Machine-learning estimates for materials that may not exist:

We ran ML-r²SCAN+rVV10 on La30Sn10P2Se15S3 (space group P1) and found that its bulk modulus is 62 GPa.
We ran ML-r2SCAN on USc₂Ba₃O₉ (space group No. 164) and found that its bulk modulus is 131 GPa.
When Ru₂La₂Ca₃ (space group No. 12) is calculated with ML-r2SCAN, the bulk modulus is 32 GPa.
When NaLaSrTe₃ (space group No. 63) is calculated with ML-r²SCAN+rVV10, the bulk modulus is 32 GPa.
When PtCa₂Li (space group No. 2) is calculated with ML-r2SCAN, the bulk modulus is 31 GPa.
When RuLaGe₃ (space group No. 223) is calculated with ML-r2SCAN, the bulk modulus is 110 GPa.
When Sc3Ta2NbC6 (space group C2/m) is calculated with ML-r2SCAN, the bulk modulus is 241 GPa.
When Ir₃Zr₂Si₅ (space group No. 15) is calculated with ML-r2SCAN, the bulk modulus is 199 GPa.
We ran ML-r2SCAN on NiV₂Ti₂ (space group No. 139) and found that its bulk modulus is 148 GPa.
When SnAlPd₄ (space group No. 12) is calculated with ML-r2SCAN, the bulk modulus is 154 GPa.
We ran ML-r2SCAN on Hf₂YGe₂ (space group No. 129) and found that its bulk modulus is 108 GPa.
When Nb₃C₂ (space group No. 166) is calculated with ML-r2SCAN, the bulk modulus is 257 GPa.